Learned estimates of DFT results for possibly hypothetical materials

non-crystalline IZO (Zn:In = 87:13)
functional: ML-r2SCAN+rVV10
remark: a learned potential made the glass
ΔE_form: -1.56 eV/atom

non-crystalline (Ti0.63Ge0.37)O2
functional: ML-r2SCAN+rVV10
remark: a learned potential made the glass
ΔE_form: -2.69 eV/atom

amorphous strontium-carbon (84 at.% Sr and 16 at.% C, 2.257 g/cm3)
functional: ML-r2SCAN+rVV10
remark: a learned potential made the glass
ΔE_form: 0.06 eV/atom

non-crystalline iron-boron-phosphorus (8 at.% Fe, 13 at.% B and 79 at.% P)
functional: ML-r2SCAN
remark: a learned potential made the glass
ΔE_form: -0.11 eV/atom

non-crystalline germanium-arsenic-antimony-tellurium (45 at.% Ge, 12 at.% As, 24 at.% Sb and 19 at.% Te)
functional: ML-r2SCAN+rVV10
remark: a learned potential made the glass
ΔE_form: 0.11 eV/atom

amorphous zinc-niobium (57 at.% Zn and 43 at.% Nb)
functional: ML-r2SCAN
remark: a learned potential made the glass
ΔE_form: 0.04 eV/atom

non-crystalline germanium-tellurium-selenium (40 at.% Ge, 36 at.% Te and 24 at.% Se)
functional: ML-r2SCAN+rVV10
remark: a learned potential made the glass
ΔE_form: -0.03 eV/atom

amorphous Sb24Ge21S55
functional: ML-r2SCAN+rVV10
remark: a learned potential made the glass
ΔE_form: -0.19 eV/atom

non-crystalline indium-arsenic-selenium (16 at.% In, 19 at.% As and 65 at.% Se)
functional: ML-r2SCAN+rVV10
remark: a learned potential made the glass
ΔE_form: -0.23 eV/atom

amorphous N57K23B20 oxide
functional: ML-r2SCAN+rVV10
remark: a learned potential made the glass
ΔE_form: -1.61 eV/atom

amorphous Si96Ti4 oxide
functional: ML-r2SCAN+rVV10
remark: a learned potential made the glass
ΔE_form: -2.99 eV/atom

non-crystalline Sr-Al-Ge-O (cation ratio Sr:Al:Ge = 43:35:22)
functional: ML-r2SCAN+rVV10
remark: a learned potential made the glass
ΔE_form: -2.91 eV/atom

non-crystalline Si0.25B0.292N0.458:H (52 at.% H, 1.967 g/cm3)
functional: ML-r2SCAN+rVV10
remark: a learned potential made the glass
ΔE_form: -0.46 eV/atom

non-crystalline Si-Sr-Al-O (cation ratio Si:Sr:Al = 70:24:6)
functional: ML-r2SCAN+rVV10
remark: a learned potential made the glass
ΔE_form: -3.10 eV/atom

amorphous Zn68Si16W16 oxide
functional: ML-r2SCAN+rVV10
remark: a learned potential made the glass
ΔE_form: -2.03 eV/atom

non-crystalline Ag4Se
functional: ML-r2SCAN+rVV10
remark: a learned potential made the glass
ΔE_form: -0.02 eV/atom

non-crystalline Hf-Mg-B-O (cation ratio Hf:Mg:B = 42:30:28)
functional: ML-r2SCAN+rVV10
remark: a learned potential made the glass
ΔE_form: -3.25 eV/atom

non-crystalline Mg-Ge-Ga-O (cation ratio Mg:Ge:Ga = 73:16:11)
functional: ML-r2SCAN+rVV10
remark: a learned potential made the glass
ΔE_form: -2.56 eV/atom

non-crystalline germanium-antimony-tellurium (33 at.% Ge, 9 at.% Sb and 58 at.% Te)
functional: ML-r2SCAN+rVV10
remark: a learned potential made the glass
ΔE_form: 0.05 eV/atom

non-crystalline Si-Al-Ca-O (cation ratio Si:Al:Ca = 74:18:8)
functional: ML-r2SCAN+rVV10
remark: a learned potential made the glass
ΔE_form: -3.04 eV/atom

non-crystalline Si32.3Ba8.1O33.4N26.2
functional: ML-r2SCAN+rVV10
remark: a learned potential made the glass
ΔE_form: -2.18 eV/atom

amorphous Si40H53O7 at 1.844 g/cm³
functional: ML-r2SCAN+rVV10
remark: a learned potential made the glass
ΔE_form: -0.21 eV/atom

non-crystalline germanium-silicon-antimony-tellurium (18 at.% Ge, 31 at.% Si, 27 at.% Sb and 24 at.% Te)
functional: ML-r2SCAN+rVV10
remark: a learned potential made the glass
ΔE_form: 0.12 eV/atom

amorphous In94Fe6 oxide
functional: ML-r2SCAN+rVV10
remark: a learned potential made the glass
ΔE_form: -1.80 eV/atom

amorphous Sb24Se18Te58
functional: ML-r2SCAN+rVV10
remark: a learned potential made the glass
ΔE_form: 0.00 eV/atom

non-crystalline Al-Ga-Sn-In-O (cation ratio Al:Ga:Sn:In = 34:27:25:14)
functional: ML-r2SCAN+rVV10
remark: a learned potential made the glass
ΔE_form: -2.28 eV/atom

non-crystalline Si33.8Y6.6K3.5O10.1N46
functional: ML-r2SCAN+rVV10
remark: a learned potential made the glass
ΔE_form: -1.51 eV/atom

non-crystalline La29.3Si9.6Hf2.9O36N22.1
functional: ML-r2SCAN+rVV10
remark: a learned potential made the glass
ΔE_form: -2.77 eV/atom

non-crystalline arsenic-selenium-sulfur (26 at.% As, 67 at.% Se and 7 at.% S)
functional: ML-r2SCAN+rVV10
remark: a learned potential made the glass
ΔE_form: 0.01 eV/atom

amorphous N62Mg38 oxide
functional: ML-r2SCAN+rVV10
remark: a learned potential made the glass
ΔE_form: -1.74 eV/atom

non-crystalline Ti-Ta-Hf-O (cation ratio Ti:Ta:Hf = 46:30:24)
functional: ML-r2SCAN+rVV10
remark: a learned potential made the glass
ΔE_form: -3.30 eV/atom

non-crystalline (Si0.62Zr0.38)O2
functional: ML-r2SCAN+rVV10
remark: a learned potential made the glass
ΔE_form: -3.19 eV/atom